Machine-learning estimates, not calculations

P63/mmc Cr2AlC(0001) on P63/mmc Zr(10-11) | ML-r2SCAN+rVV10 | ideal work of separation: 4.37 J m-2
film of rhodium(110) [Fm-3m] on BaNb4O6(001) [P4/mmm] | ML-r2SCAN+rVV10 | ideal work of separation: 2.14 J m-2
film of strontium stannate (001) [Pnma] on barium oxide (100) [Fm-3m] | ML-r2SCAN+rVV10 | ideal work of separation: 0.73 J m-2
film of magnesium(0001) [P6_3/mmc] on Sr2ZnN2(110) [I4/mmm] | ML-r2SCAN+rVV10 (remark: this method failed a lab check: work of separation) | ideal work of separation: 1.02 J m-2
P4/nmm LaCuOSe(101) on Pnma BaCu2S2(001) | ML-r2SCAN+rVV10 | ideal work of separation: 1.4 J m-2
Fddd TiSi2(010) on P63/mmc BN(0001) | ML-r2SCAN+rVV10 (remark: this method failed a lab check: work of separation) | ideal work of separation: 0.35 J m-2
zinc(0001)/niobium pentoxide (110) interface | ML-r2SCAN+rVV10 (remark: this method failed a lab check: a work of adhesion's change between two substrates) | ideal work of separation: 0.68 J m-2
film of platinum(100) [Fm-3m] on gold(100) [Fm-3m] | ML-r2SCAN+rVV10 | ideal work of separation: 3.38 J m-2
rhenium(0001)/tantalum carbide (110) interface | ML-r2SCAN+rVV10 (remark: this method has passed no lab check, and failed one on pairs that react) | ideal work of separation: 5.58 J m-2
film of rhodium(110) [Fm-3m] on Zr3Si(100) [P4_2/n] | ML-r2SCAN+rVV10 | ideal work of separation: 5.79 J m-2
film of niobium phosphide (103) [I4_1md] on magnesium silicide (111) [Fm-3m] | ML-r2SCAN+rVV10 (remark: this method failed a lab check: work of separation) | ideal work of separation: 1.21 J m-2
film of beryllium(10-11) [P6_3/mmc] on thulium(10-10) [P6_3/mmc] | ML-r2SCAN+rVV10 | ideal work of separation: 2.87 J m-2
film of MgO2H2(0001) [P-3m1] on arsenic telluride (100) [C2/m] | ML-r2SCAN+rVV10 | ideal work of separation: 0.19 J m-2
F-43m NbFeSb(110) on Pnma LaLuO3(001) | ML-r2SCAN+rVV10 | ideal work of separation: 2.29 J m-2
film of LiPd(0001) [P-6m2] on cobalt aluminate (100) [Fd-3m] | ML-r2SCAN+rVV10 (remark: this method failed a lab check: work of separation) | ideal work of separation: 2.88 J m-2
Fm-3m Cs2TeBr6(111) on R-3m Sb2Te3(0001) | ML-r2SCAN+rVV10 | ideal work of separation: 0.23 J m-2